Estimates, from a fitted model

Columns: ML-estimated dielectric constant; ML-estimated bulk modulus [gigapascals]; ML-estimated enthalpy of formation [eV/atom]
MnAg2O3 = 13, 110, -1.01
KSb(SCl4)2 = 9, 14, -0.85
I18LaTa3 = 8.0, 12, -0.66
Zn3MoP2Pb3O14 = 18, 64, -1.96
Pr2FeScO6 = 27, 170, -3.31
AgTa2YO7 = 43, 150, -2.93
Ga4Fe3ErS12 = 12, 54, -0.97
TiCaLi2O4 = 17, 100, -2.98
Na0.5K0.5Cl (Fm-3m) = 5.5, 21, -2.20
Cd2SiTe4 = 12, 31, -0.37
NiO7Si2Sr2 = 8, 110, -3.01
Ca10Cu3SiPt3O21 = 12, 120, -2.35
Ti2InPrO7 = 41, 160, -3.12
SnBeAs2 = 13, 70, -0.19
LiBi3Br2O4 = 34, 50, -1.42
Bi0.76Sb1.24Te1.3S1.7 = 130, 39, -0.24